Machine-learning estimates, not calculations

ML-estimated DFT-r2SCAN run on polar orthorhombic hafnia, interstitial Fe diffusion, +2 charge state finished: migration barrier = 2.69 eV
ML-predicted DFT-HSE06 run on α-aluminum oxide (R3̄c), complex of B replacing Al and La replacing Al finished: binding energy (positive if they attract) (B_Al(-2) + La_Al(0) → B_Al–La_Al(-2)) = 1.06 eV
ML-DFT-HSE06 run on 4H-silicon carbide, complex of an interstitial H atom and an interstitial vanadium atom (remark: shallow levels aren't counted) finished: transition level below conduction band (+2/+1) = 2.12 eV
ML-DFT-HSE06 run on alpha-gallium(III) nitride, complex of F replacing N and an interstitial vanadium atom finished: binding energy (positive if they attract) (F_N(0) + vanadium_i(0) → F_N–vanadium_i(0)) = 1.13 eV
ML-DFT-HSE06 run on diamond cubic silicon (Fd3̄m), complex of an interstitial C atom and an interstitial Na atom finished: binding energy (positive if they attract) (C_i(0) + Na_i(+1) → C_i–Na_i(+1)) = 0.64 eV
surrogate DFT-HSE06 run on monoclinic zirconium dioxide (P2₁/c), complex of Ba replacing Zr and In replacing Zr finished: binding energy (positive if they attract) (Ba_Zr(+1) + In_Zr(-1) → Ba_Zr–In_Zr(0)) = 0.96 eV
estimated DFT-HSE06 run on wurtzite aluminum nitride, complex of S replacing N and an interstitial Ni atom (remark: shallow levels aren't counted) finished: transition level above valence band (0/-1) = 5.37 eV